A fitted model's guesses for materials that may not exist (not first-principles results).

Within ML-r2SCAN+rVV10 with HSE06 band edges, the TiAl(101)–wurtzite-type GaN(11−20) interface is found to have an electron barrier of 0.87 eV.

MgBeTe2 (No. 33) was studied in ML-GW (G0W0@HSE06), where its predicted band gap equals 4.07 eV.

Within ML-r2SCAN with HSE06's shift, melt-quenched amorphous arsenic-tellurium-selenium (27 at.% As, 25 at.% Te and 48 at.% Se) (remark: a learned potential made the glass; this method failed a lab check) is found to have a predicted Tauc gap of 1.08 eV.

Within ML-r2SCAN+rVV10, the (110) surface plane of Os2NbAl (No. 225) is found to have a surface energy of 3.28 J/m2.